Mg5GaTe2P3N8 [Pbam] / ML-r2SCAN+rVV10 / electron effective mass: 0.50 mₑ
orthorhombic MnMoO4(1 1 0) slab [Cmcm], from the bulk band edges / ML-r2SCAN+U / IP: 7.92 eV
Pu4ScMo2O5 [Fm-3m] / ML-DFT-r2SCAN / bulk modulus B: 153 GPa
orthorhombic Y6Pt5Au(0 1 0) slab [Cmmm] / ML-DFT-r2SCAN / electron work function: 3.22 eV
triclinic Zn7CdWO11 [P-1] / ML-DFT-r2SCAN / bulk modulus B: 140 GPa
Ta alloyed with Be (T = 400 K) / ML-DFT-r2SCAN / free energy of solute segregation to grain boundaries: -1.72 eV
Pnma Sr2Si(100) on C2/m Lu2Si2O7(110) / ML-r2SCAN+rVV10 (remark: this method failed a lab check) / W_sep: 0.85 J m-2
monoclinic Co9Ni36SbRh6 [Pc] / ML-DFT-r2SCAN / ΔEf: 0.01 eV atom⁻¹
monoclinic ordered Cs0.5K0.5OH [P2_1], Va_{H} defect / ML-r2SCAN+rVV10 with HSE06 band edges (remark: further charges may be stable) / acceptor ionization energy (0/−): 2.51 eV
monoclinic Ca2CuF8 [C2/m], S_{F} defect / ML-DFT-HSE06 (remark: further charges may be stable) / charge-state transition level (+/0) referenced to the VBM: 1.68 eV
interface between Sc(0001) and PbF2(111) / ML-r2SCAN+rVV10 with HSE06 band edges / barrier height ΦBn: 1.79 eV
Ac2NiMnO6 [R-3] / ML-r2SCAN+U / estimated bandgap: 1.72 eV